Surrogate-model predictions

With ML-estimated HSE, we obtain for Ca on Al's site next to Sn on Al's site in α-Al2O3 (space group R-3c) a complex binding energy (Ca_{Al}[-] + Sn_{Al}[-] → (Ca_{Al}-Sn_{Al})[2-], energy released on pairing) of -0.17 eV.

With estimated HSE, we obtain for the O interstitial adjacent to a Li dopant on a Ga site in hexagonal gallium nitride a complex binding energy (Li_{Ga}[0] + O_{i}[0] → (Li_{Ga}-O_{i})[0], energy released on pairing) of 2.05 eV.